ML-DFT-HSE06 gives GdHf7SN7O4 [Cc] an ε_inf of 5.79.
ML-DFT-r2SCAN gives C28H24O4S4 [P-1] an ε_inf of 3.24.
ML-HSEsol predicts that Cu1 Rh1 S4 Sn1 [P4122] has an ε_inf of 9.6.
ML-DFT-r2SCAN gives Fe1 La2 Li1 O6 [R-3] an ε_inf of 6.41.